Surrogate-model predictions

At the ML-predicted r²SCAN+rVV10 level, R-3m RbHoSe2(0001) on F-43m GaAs(110) shows a work of separation per unit area of 0.2 J/m^2. At the ML-predicted r²SCAN+rVV10 level, Yb(110) [Fm-3m]/HfMo<sub>2</sub>(111) [Fd-3m] shows a work of separation per unit area of 2.5 J/m^2. At the ML-predicted r²SCAN+rVV10 level, Hf<sub>3</sub>AlN(021) [Cmcm]/HoAs(100) [Fm-3m] shows a work of separation per unit area of 2.1 J/m^2. According to ML-predicted r²SCAN+rVV10, Ti<sub>2</sub>N(110) [P4<sub>2</sub>/mnm]/TaN(10-10) [P-62m] has a work of separation per unit area of 5.6 J/m^2. According to ML-predicted r²SCAN+rVV10, Ta(100) [Im-3m]/Lu<sub>2</sub>Ti<sub>2</sub>O<sub>7</sub>(100) [Fd-3m] (remark: this method failed a lab check: work of separation) has a work of separation per unit area of 1.8 J/m^2. At the ML-predicted r²SCAN+rVV10 level, Fm-3m TaC(100) on P6/mmm LaCu2(10-11) shows a work of separation per unit area of 2.1 J/m^2. According to ML-predicted r²SCAN+rVV10, GeS(100) [Pnma]/AlTaO<sub>4</sub>(010) [Pbcn] has a work of separation per unit area of 0.5 J/m^2. According to ML-predicted r²SCAN+rVV10, P-6m2 WN(10-10) on P63/mmc ScTe(10-10) has a work of separation per unit area of 0.5 J/m^2. At the ML-predicted r²SCAN+rVV10 level, AlInP<sub>2</sub>(112) [P-4m2] [zincblende (110)]/CdSnP<sub>2</sub>(110) [I-42d] shows a work of separation per unit area of 1.7 J/m^2. At the ML-predicted r²SCAN+rVV10 level, NdZn(110) [Pm-3m]/NbAs<sub>2</sub>(20-1) [C2/m] shows a work of separation per unit area of 2.4 J/m^2. At the ML-predicted r²SCAN+rVV10 level, CoSi(111) [P2<sub>1</sub>3]/NdMg<sub>2</sub>(111) [Fd-3m] shows a work of separation per unit area of 3.6 J/m^2. According to ML-predicted r²SCAN+rVV10, YSe(100) [Fm-3m]/TaNi<sub>2</sub>(001) [I4/mmm] has a work of separation per unit area of 2.1 J/m^2. According to ML-predicted r²SCAN+rVV10, Cr<sub>3</sub>Si(110) [Pm-3n]/LaTaO<sub>4</sub>(100) [P2<sub>1</sub>/c] (remark: this method failed a lab check: work of separation) has a work of separation per unit area of 1.9 J/m^2. At the ML-predicted r²SCAN+rVV10 level, CuTe(001) [Pmmn]/YB<sub>2</sub>(10-10) [P6/mmm] shows a work of separation per unit area of 1.8 J/m^2. According to ML-predicted r²SCAN+rVV10, Fm-3m LaS(100) on C2/m In2Si2O7(010) (remark: this method failed a lab check: work of separation) has a work of separation per unit area of 2.4 J/m^2. At the ML-predicted r²SCAN+rVV10 level, I-42d CuInSe2(103) on Pmmm KAuO2(001) shows a work of separation per unit area of 0.4 J/m^2.